Surrogate-model predictions

ML-predicted r²SCAN gives interstitial Sn (Sn_i) diffusion in orthorhombic yttrium fluoride (Pnma) (q=+4) a migration barrier of 2.17 eV.
surrogate HSE predicts that an O vacancy defect next to a Ge substitutional on Zn (VO–GeZn) in ZnO (zinc oxide) has a binding energy (positive if they attract) (between neutral defects) of 0.21 eV.
ML-estimated HSE gives Ga on C's site next to interstitial Mn in 4H-SiC (P63mc) a binding energy (positive if they attract) (between neutral defects) of 2.06 eV.
surrogate HSE gives Cd on Si's site next to Mg on Si's site in α-quartz SiO2 (P3221) (remark: shallow levels aren't counted) a transition level above valence band (-2/-4) of 4.79 eV.
estimated HSE predicts that a Ti substitutional on W next to a Te substitutional on S (TiW–TeS) in tungstenite (tungsten disulfide) (P6_3/mmc) has a binding energy (positive if they attract) (between neutral defects) of 0.28 eV.
estimated HSE gives an interstitial C atom next to a Fe substitutional on Ga (C_i–Fe_Ga) in GaP (gallium phosphide) a binding energy (positive if they attract) (Fe_Ga(0) + C_i(+1) → Fe_Ga–C_i(+1)) of 0.99 eV.
estimated HSE gives Li on Mg's site next to N on O's site in MgO (Fm-3m) a binding energy (positive if they attract) (Li_Mg(-1) + N_O(0) → Li_Mg–N_O(-1)) of 0.19 eV.
ML-estimated r²SCAN gives Bi migration by the interstitial mechanism in AlN (P63mc) (wurtzite, charge +3) a migration barrier of 1.82 eV.
ML-HSE predicts that Cl on As's site next to I on As's site in zinc-blende AlAs (F-43m) has a binding energy (positive if they attract) (Cl_As(0) + I_As(0) → Cl_As–I_As(0)) of 0.63 eV.
estimated HSE gives an interstitial Ni atom next to a Fe substitutional on Al (Ni_i–Fe_Al) in alpha-alumina a binding energy (positive if they attract) (between neutral defects) of 1.51 eV.
surrogate r²SCAN gives Te migration by the interstitial mechanism in GeO2 (P3121) (α-quartz, charge +2) a migration barrier of 0.84 eV.
estimated HSE predicts that S on O's site next to a vacancy of Sn in rutile SnO2 (P42/mnm) has a binding energy (positive if they attract) (Fermi level at the valence band's top) of 6.71 eV.
surrogate HSE predicts that a P self-interstitial next to a Ge substitutional on In (P_i–Ge_In) in InP (indium phosphide) has a binding energy (positive if they attract) (Ge_In(+1) + P_i(-1) → Ge_In–P_i(0)) of 1.03 eV.
estimated HSE gives S on Si's site next to a vacancy of Ge in zinc-blende SiGe (F-43m) (an ordered alloy) a binding energy (positive if they attract) (S_Si(+1) + v_Ge(-1) → S_Si–v_Ge(0)) of 2.39 eV.
estimated HSE gives a P substitutional on Te next to a Ge substitutional on Zn (PTe–GeZn) in ZnTe (zinc telluride) a binding energy (positive if they attract) (Ge_Zn(+2) + P_Te(-1) → Ge_Zn–P_Te(+1)) of 0.94 eV.
ML-predicted HSE predicts that an O vacancy defect next to a Ta substitutional on In (VO–TaIn) in InGaZnO4 (IGZO) (P2/m) (an ordered alloy) has a binding energy (positive if they attract) (Ta_In(+2) + v_O(+2) → Ta_In–v_O(+4)) of -1 eV.
estimated HSE predicts that C on O's site next to Si on La's site in hexagonal La2O3 (P-3m1) (remark: shallow levels aren't counted) has a transition level above valence band (+5/+3) of 2.78 eV.
ML-estimated HSE gives Hf on Ce's site next to Nb on Ce's site in ceria (CeO2) (Fm-3m) a binding energy (positive if they attract) (Fermi level at mid-gap) of 0.3 eV.
surrogate HSE gives a Zn substitutional on Hf next to a Na substitutional on Si (ZnHf–NaSi) in hafnon (hafnium silicate) a binding energy (positive if they attract) (between neutral defects) of 2.22 eV.
surrogate HSE gives a Mn substitutional on Hf next to an As substitutional on Hf (MnHf–AsHf) in monoclinic hafnium oxide (P2_1/c) a binding energy (positive if they attract) (between neutral defects) of 2.11 eV.
estimated HSE predicts that a substitutional Ge dopant next to a substitutional As dopant (GeSi–AsSi) in Si (silicon) has a binding energy (positive if they attract) (Fermi level at the conduction band's bottom) of -0.01 eV.
ML-HSE predicts that a Ti substitutional on In next to an Al substitutional on In (TiIn–AlIn) in CuAu-type In0.5Ga0.5As (an ordered alloy) has a binding energy (positive if they attract) (Fermi level at the conduction band's bottom) of -0.08 eV.
ML-estimated r²SCAN gives interstitial vanadium diffusion in rhombohedral lanthanum aluminate (R-3c) (q=+2) a migration barrier of 1.95 eV.
estimated HSE predicts that Sb on Ga's site next to Si on Ga's site in wurtzite GaN (P63mc) (remark: shallow levels aren't counted) has a transition level above valence band (+2/+1) of 2.98 eV.